ZrNi/Ga₂AsSb (110) Schottky contact; ML-r2SCAN with HSE06 band edges (remark: this method failed a lab check); φ_Bn: 0.03 eV
a-Ge₀.₆₅Si₀.₂₃Sn₀.₁₂O₂; ML-r2SCAN+rVV10 (remark: a learned potential made the glass); density (d): 3.62 g cm⁻³
Al₃RhS₆ [#43]; ML-DFT-r2SCAN; hole eff. mass: 2.04 m_e
ZnAu₂I₈ [#12]; ML-r2SCAN+rVV10; formation energy from the elements: -0.20 eV/atom
FePt (001) contact to SrZnO₂ (001); ML-r2SCAN+rVV10 with HSE06 band edges (remark: this method failed a lab check); φ_Bn: 0.65 eV
BaMnSc₂S₅ [#155]; ML-DFT-r2SCAN; optical dielectric constant: 6.68
TaNb₁₄Zn [#123]; ML-DFT-r2SCAN; ω_p: 5.88 eV
a-GeHfSiOxNy (Ge:Hf:Si = 68:18:14, O:N = 68:32); ML-r2SCAN+rVV10 (remark: a learned potential made the glass); formation energy per atom (E_form): -1.72 eV/atom
AgCd₂InS₄ [#8]; ML-r2SCAN+rVV10; hole eff. mass: 0.80 m_e
Ta₆Ru₇ [#157]; ML-DFT-r2SCAN; ω_p: 2.12 eV
V₃Ir/SiO₂ interface; ML-DFT-r2SCAN (remark: a learned potential made the glass; this method failed a lab check); effective work function (EWF): 4.11 eV
BaLa2PdO5 [P4/mbm], K on Ba's site, in the growth that favours it most; ML-r2SCAN with HSE06 band edges (remark: further charges may be stable); formation energy with the Fermi level at midgap: -0.78 eV